Output of a DFT surrogate for known or invented materials (not first-principles results)

formula	symmetry	system	functional	remark	result
Hf2Ga3 on InGaAs2(001)	-	-	ML-r²SCAN with HSE06 band edges	this method failed a lab check	Schottky barrier to the conduction band -0.09 eV
K4Be4Al3N3	F-43m	-	ML-r²SCAN	-	estimated band gap 0.00 eV
InS(010) with a cubic ZnS(100) overlayer	-	-	ML-r²SCAN+rVV10 with HSE06 band edges	-	VBO (ZnS − InS) -0.66 eV
melt-quenched amorphous GeInOx (Ge:In = 95:5)	-	-	ML-r²SCAN	a learned potential made the glass	DC dielectric constant 6.03
EuPdSbO6	P-31c, No. 163	V_O migration, ion charge: -2, path: the easiest	ML-r²SCAN+U on a learned potential's paths	-	migration barrier E_m 1.19 eV
SiO2 with a V3W metal gate	-	-	ML-r²SCAN	a learned potential made the glass	work per unit area to separate the interface without relaxation 2.49 J/m²
Y2Fe12Si7	P-6, No. 174	-	ML-r²SCAN	-	estimated band gap 0.00 eV
Na2RbRhF8	P-3	-	ML-r²SCAN	-	hole effective mass m_p* 28.8 m_e
Ta6RuIn	Pm-3, No. 200	-	ML-r²SCAN	-	rigidity modulus 95 GPa
amorphous Si30Hf28Ta25Mg17 oxide	-	-	ML-r²SCAN+rVV10	a learned potential made the glass	energy of formation from the elements -3.18 eV/atom
Zr12P4C9Bi6	P-31m, No. 162	(0001) facet	an ML model of the study of adsorption in HSE06+D4 (starting from r²SCAN's structures)	-	adsorption energy ΔE_O calculated with HSE06+D4 2.03 eV
1L MoS2/Ca0.7Hf0.3SeN0.43 interface	-	-	ML-r²SCAN with hybrid band edges	a learned potential made the glass; this method failed a lab check	CBO (Ca0.7Hf0.3Se1N0.43 − MoS2) 2.09 eV
ZnFe4F12	C2/m, No. 12	-	ML-HSE06	-	high-frequency dielectric constant 2.59
amorphous Al55Mg33Si12 oxide	-	-	ML-r²SCAN	a learned potential made the glass	form. energy -3.02 eV/atom
melt-quenched amorphous Si0.65La0.31Li0.04Ox	-	-	ML-r²SCAN+rVV10	a learned potential made the glass	Young modulus 70 GPa
WSeS	P-3m1	S vacancy	ML-DD-RSH-CAM	further charges may be stable	acceptor level (1-/0) above E_v 1.10 eV
a-Al–Zr–B (65 at.% Al, 8 at.% Zr and 27 at.% B)	-	-	ML-r²SCAN	a learned potential made the glass; the modulus is about 15% above a fully relaxed glass's	Young modulus 125 GPa
I41md TaP(001) on Cmc21 K2S3(010)	-	-	ML-r²SCAN+rVV10	this method failed a lab check	work per unit area to separate the interface into two free surfaces 3.23 J/m²
YAl3Cl12	P3112, No. 151	-	ML-r²SCAN+rVV10	-	average electron effective mass 17.8 m_e
Li2Zr4O9	P-3c1, No. 165	(0001) facet	ML-r²SCAN	-	surface formation energy 0.71 J/m²
ZnInGeN3	C2221, No. 20	-	ML-r²SCAN+rVV10	-	estimated band gap 1.10 eV
CdTe/Hg0.375Cd0.3125Mg0.3125Te heterostructure, strained to CdTe (001)	-	-	ML-HSE06 + SOC	this method failed a lab check	CBO (Hg0.375Cd0.3125Mg0.3125Te − CdTe) -0.22 eV
melt-quenched amorphous Al0.43Mg0.39Si0.18Ox	-	-	an ML model of a learned potential	-	density 2.77 g/cm3
I-42m Cu2HgSiTe4(110) on P42/mmc PtS(101)	-	-	ML-r²SCAN+rVV10 with HSE06 band edges	-	VBO (Cu2HgSiTe4 − PtS) 0.43 eV